Estimates for ideal, clean interfaces

formula, method, remark, work of interfacial separation [J/m2]
SrS2(112) (I4/mcm)/CuAlO2(01-12) (R-3m), surrogate r2SCAN+rVV10, -, 1.37
Fddd TiGe2(010) on Pnma Ca2Si(100), surrogate r2SCAN+rVV10, this method failed a lab check: work of separation, 1.54